Approximate values from a learned model for real and hypothetical materials (not simulated directly)

Q: What does ML-r2SCAN and r2SCAN+rVV10 give for ordered Zn0.5Cd0.5In2Te2S2 (space group P-42m)?
A: The electronic dielectric constant is 7.23.

Q: What does ML-HSE06 give for Ce3O8(OPt)2 (space group P-1)?
A: The electronic dielectric constant is 7.00.

Q: What does ML-r2SCAN and r2SCAN+rVV10 give for AlSiSe (space group R-3m)?
A: The electronic dielectric constant is 7.08.

Q: What does ML-r²SCAN give for ScZrSbO6 (space group P-1)?
A: The electronic dielectric constant is 4.37.

Q: What does ML-HSE06 give for CaAg7Pd7F30 (space group P1)?
A: The electronic dielectric constant is 4.18.

Task: estimate the ML-r²SCAN result for Al2VO4(NbO4) (space group C2).
Answer: r2SCAN-calculated ε_inf 2.81

Q: What does ML-HSE06 give for SrFe2(Sb2O7)2 (space group P-1)?
A: The electronic dielectric constant is 3.70.

Task: estimate the ML-r2SCAN+U and HSE06 result for InPO4 (space group Cmcm).
Answer: electronic dielectric constant 2.97

Task: estimate the ML-r²SCAN result for CdSnS3 (space group Pnma).
Answer: r2SCAN-calculated ε_inf 7.16

Task: estimate the ML-HSE06, on the structure from r2SCAN result for Cu2ZnGeTeS3 (space group Cm).
Answer: HSE06 electronic dielectric constant 7.93

Task: estimate the ML-HSE06 result for BaDy2Te4 (space group I41/amd).
Answer: electronic dielectric constant 6.72

Task: estimate the ML-HSE06 result for Gd2WO6 (space group I41/acd).
Answer: electronic dielectric constant 4.05

Q: What does ML-r²SCAN give for Tl2SnTe3 (space group Pnma)?
A: The electronic dielectric constant is 13.5.

Task: estimate the ML-r²SCAN result for Ca2TiO4 (space group P4_122).
Answer: electronic dielectric constant 3.90

Task: estimate the ML-r²SCAN result for RbHg2I5 (space group P2_1/m).
Answer: electronic dielectric constant 4.75

Task: estimate the ML-r2SCANh result for Ca4Si3As6Te (space group R3).
Answer: electronic dielectric constant 8.6

Task: estimate the ML-HSE06 result for Na2VO3 (space group Pnma).
Answer: electronic dielectric constant 3.01

Q: What does ML-r²SCAN give for Ba2Zn3Fe2Se3O17 (space group P6_3/m)?
A: The electronic dielectric constant is 3.95.

Q: What does ML-r2SCAN and r2SCAN+rVV10 give for MgHg2BeS4 (space group I-42m)?
A: The electronic dielectric constant is 6.09.

Task: estimate the ML-r²SCAN result for CsCuO2 (space group Cmcm).
Answer: electronic dielectric constant 3.66

Q: What does ML-r2SCAN and r2SCAN+rVV10 give for Pb2NiCl6 (space group P2_1/c)?
A: The electronic dielectric constant is 4.41.

Task: estimate the ML-r²SCAN result for RbAsO2 (space group C2/c).
Answer: electronic dielectric constant 2.86

Task: estimate the ML-HSE06 result for Zn2ZrSeO6 (space group C2/c).
Answer: electronic dielectric constant 3.91

Task: estimate the ML-HSE06 result for Hg2WO4 (space group C2/c).
Answer: electronic dielectric constant 5.42

Q: What does ML-r2SCAN+U and HSE06 give for SrFe2Cu4As6O23 (space group P-1)?
A: The electronic dielectric constant is 3.59.

Q: What does ML-r²SCAN give for BaCa2O3 (space group P-3m1)?
A: The r2SCAN-calculated ε_inf is 3.75.

Q: What does ML-PBEsol+U give for infinite-layer CaCuO2?
A: The electronic dielectric constant is 8.4.

Q: What does ML-r²SCAN give for LaGdFe2O6 (space group Pm)?
A: The electronic dielectric constant is 5.95.

Task: estimate the ML-r2SCAN and r2SCAN+rVV10 result for AgBiP2S6 (space group P-1).
Answer: electronic dielectric constant 7.89

Q: What does ML-HSE06 give for AgGeF3 (space group Pbca)?
A: The electronic dielectric constant is 2.83.

Q: What does ML-r²SCAN give for Hg2OBr (space group C2/c)?
A: The r2SCAN-calculated ε_inf is 5.96.

Task: estimate the ML-r²SCAN result for TaNb6Hg6Br3O22 (space group P-1).
Answer: electronic dielectric constant 5.69